Rough figures, taken from calculations and perturbed at random

| Compound | Symmetry | System | Method | Remark | Result |
|---|---|---|---|---|---|
| 4H-SiC | P6_3mc | silicon-site aluminum neighboring silicon-site scandium | approximate HSE06 | - | (−1/−2) double acceptor level above the valence band 1.83 eV |
| MgO | - | fluorine hopping between interstitial positions, charge state +1 | approximate r2SCAN | At the highest saddle the closed shell isn't the lowest electronic state | migration energy (Em) for three-dimensional transport 2.71 eV |
| monoclinic ZrO2 | - | zirconium-site aluminum neighboring zirconium-site calcium | approximate HSE06 | the host may rearrange around Al_Zr–Ca_Zr(0); the host may rearrange around Al_Zr–Ca_Zr(-1) | (0/−1) acceptor level above the valence band 1.36 eV |
| alpha-quartz SiO2 | - | oxygen-site nitrogen neighboring oxygen-site sulfur | approximate HSE06 | - | E_bind for N_O^{×} + S_O^{•} ⇌ (N_O–S_O)^{•} (energy released on pairing) 2.04 eV |
| Si | - | antimony substitutional neighboring interstitial silicon | approximate HSE06 | the host may rearrange around Sb_Si–Si_i(-1) | (0/−1) acceptor level above the valence band 1.07 eV |
| corundum (Al2O3) | - | aluminum-site zinc neighboring the hydrogen interstitial | approximate HSE06 | - | E_bind for Zn_Al^{•} + H_i^{•} ⇌ (Zn_Al–H_i)^{••} (energy released on pairing) 0.05 eV |
| monoclinic HfO2 | - | hafnium-site tin neighboring interstitial oxygen | approximate HSE06 | the host may rearrange around Sn_Hf–O_i(-4) | (−2/−4) transition level above the valence band 5.06 eV |
| monoclinic ordered Hf0.5Zr0.5O2 | Pc | hafnium-site tantalum neighboring interstitial oxygen, compositionally ordered alloy | approximate HSE06 | - | E_bind for Ta_Hf^{•} + O_i′′ ⇌ (Ta_Hf–O_i)′ (energy released on pairing) 0.46 eV |
| GaN | - | gallium-site beryllium neighboring gallium-site germanium | approximate HSE06 | - | E_bind for Be_Ga′ + Ge_Ga^{•} ⇌ (Be_Ga–Ge_Ga)^{×} (energy released on pairing) 0.52 eV |
| AlN | - | nitrogen-site carbon neighboring aluminum-site titanium | approximate HSE06 | - | E_bind for C_N^{×} + Ti_Al^{•} ⇌ (C_N–Ti_Al)^{•} (energy released on pairing) 0.14 eV |
| monoclinic Ga2O3 | - | gallium-site calcium neighboring gallium-site silicon | approximate HSE06 | - | E_bind for neutral defects (energy released on pairing) 4.17 eV |
| monoclinic ZnGaInO4 | P2/m | oxygen-site nitrogen neighboring an indium vacancy, compositionally ordered alloy | approximate HSE06 | the host may rearrange around v_In(0) | E_bind for N_O^{•} + V_In^{×} ⇌ (N_O–V_In)^{•} (energy released on pairing) 4.75 eV |
| cubic BAs | - | boron-site silicon neighboring boron-site silicon | approximate HSE06 | - | (+1/0) donor level above the valence band 1.78 eV |
| tetragonal TiO2 | I4_1/amd | ruthenium hopping between interstitial positions, anatase, charge state +4, unpaired electrons: 2 | approximate r2SCAN | - | migration energy (Em) for three-dimensional transport 0.65 eV |